A fitted model's guesses for known or invented materials

[ML-r²SCAN+rVV10] monolayer ZrSe3 on Sb(01-12): unrelaxed work of adhesion = 0.47 J/m2
[ML-r²SCAN+rVV10] monolayer MoS2 on a Cu3Au(111) electrode: unrelaxed work of adhesion = 0.84 J/m2
[ML-r²SCAN+rVV10] monolayer Bi2Te3 on a Hf(0001) electrode: unrelaxed work of adhesion = 3.29 J/m2
[ML-r²SCAN+rVV10] monolayer PtSe2 on a Cd(0001) electrode: unrelaxed work of adhesion = 0.57 J/m2
[ML-r²SCAN+rVV10] monolayer ZrSe2 on Tl(0001): unrelaxed work of adhesion = 0.62 J/m2
[ML-r²SCAN+rVV10] monolayer h-BN on Ag(100): unrelaxed work of adhesion = 0.39 J/m2
[ML-r²SCAN+rVV10] monolayer ZrNCl on CuZn(110): unrelaxed work of adhesion = 0.28 J/m2
[ML-r²SCAN+rVV10] monolayer Bi2Te3 on an Ir(100) electrode: unrelaxed work of adhesion = 2.86 J/m2
[ML-r²SCAN+rVV10] monolayer SnSe on an AuIn2(111) electrode: unrelaxed work of adhesion = 0.64 J/m2
[ML-r²SCAN+rVV10] monolayer phosphorene on a Tl(0001) electrode: unrelaxed work of adhesion = 0.54 J/m2
[ML-r²SCAN+rVV10] monolayer PbI2 on a Pd(111) electrode: unrelaxed work of adhesion = 1.11 J/m2
[ML-r²SCAN+rVV10] monolayer arsenene on NiAl(110): unrelaxed work of adhesion = 1.11 J/m2
[ML-r²SCAN+rVV10] monolayer HfSe2 on a Ru(11-20) electrode: unrelaxed work of adhesion = 2.11 J/m2
[ML-r²SCAN+rVV10] monolayer Bi2Te3 on a Td-MoTe2 electrode: unrelaxed work of adhesion = 0.25 J/m2
[ML-r²SCAN+rVV10] monolayer TiS3 on Ni(100): unrelaxed work of adhesion = 3.44 J/m2
[ML-r²SCAN+rVV10] monolayer WSSe (Se side down) on a Cu(111) electrode: unrelaxed work of adhesion = 0.73 J/m2
[ML-r²SCAN+rVV10] monolayer PtS2 on a TaS2 electrode: unrelaxed work of adhesion = 0.29 J/m2
[ML-r²SCAN+rVV10] monolayer BiOI on a Nb2CS2 electrode: unrelaxed work of adhesion = 0.26 J/m2
[ML-r²SCAN+rVV10] monolayer MoSi2N4 on Ir(110): unrelaxed work of adhesion = 0.77 J/m2
[ML-r²SCAN+rVV10] monolayer SnS2 on TaSe2: unrelaxed work of adhesion = 0.24 J/m2
[ML-r²SCAN+rVV10] monolayer arsenene on a Co(0001) electrode: unrelaxed work of adhesion = 1.54 J/m2
[ML-r²SCAN+rVV10] monolayer GaTe on a Sn(101) electrode: unrelaxed work of adhesion = 0.30 J/m2
[ML-r²SCAN+rVV10] monolayer WSi2N4 on VN(100): unrelaxed work of adhesion = 0.43 J/m2
[ML-r²SCAN+rVV10] monolayer WS2 on a Ni(111) electrode: unrelaxed work of adhesion = 1.23 J/m2